These calculated values have been blurred a little, so none is exact

ferroelectric orthorhombic HfO2, first-neighbour pair formed by one N atom in place of a host O atom and the Al-on-Hf substitution
functional: approximate HSE06
thermodynamic charge transition level (-1/-2) from the valence band: 2.33 eV

sapphire (Al2O3), Zr on Al's site
functional: approximate HSE06
(+1/0) level measured from the valence band maximum: 6.13 eV

HfZrO4 (Pc), substitutional Ta on the Hf site and Y substituting for Hf on neighbouring sites, an ordered alloy
functional: approximate HSE06
+1/0 charge-state transition energy above the VBM: 0.61 eV

quartz (SiO2) (P3221), nearest-neighbour pair of the C-on-O substitution and Cu at an interstitial site
functional: approximate HSE06
remark: the host may rearrange around C_O–Cu_i(-3); C_O–Cu_i(-3) may not be converged
location of ε(-1/-3) above the valence band edge: 7.69 eV

c-In2O3, C_O substitution paired with substitutional Si on the In sublattice
functional: approximate HSE06
remark: C_O–Si_In(+3) has rearranged away from the named sites; at or just beyond a band edge in HSE06
transition level for +3/0 relative to the VBM: 2.72 eV

silicon, N atom occupying a Si site paired with a C atom at an interstitial site
functional: approximate HSE06
+1/0 charge-state transition energy above the VBM: 0.24 eV

diamond, complex of substitutional oxygen on the carbon sublattice and oxygen in place of one carbon atom
functional: approximate HSE06
ε(+1/0) above the valence band maximum: 2.07 eV

hexagonal La2O3 (P-3m1), nearest-neighbor pair of an O atom at an interstitial site and Y on the La site
functional: approximate HSE06
energy of the 0/-2 transition above the valence band top: 2.19 eV

4H-SiC, Si occupying one C site next to an interstitial H atom
functional: approximate HSE06
ε(+1/-1) above the valence band maximum: 1.71 eV

β-Ga2O3, Zn substituting for Ga adjacent to C substituting for O
functional: approximate HSE06
remark: the host may rearrange around C_O–Zn_Ga(+5); C_O–Zn_Ga(+5) may not be converged
+5/+3 level, VBM-referenced: 1.98 eV

wurtzite AlN, Al monovacancy and the Y_Al substitutional defect side by side
functional: approximate HSE06
remark: Y_Al–v_Al can rearrange into a lower defect
transition level above valence band (0/-1): 1.89 eV

h-BN, O occupying one N site and substitutional N on the B site on neighbouring sites
functional: approximate HSE06
remark: some electrons of N_B–O_N(-2) may be the host's own
E(-1/-2) − E_VBM: 4.72 eV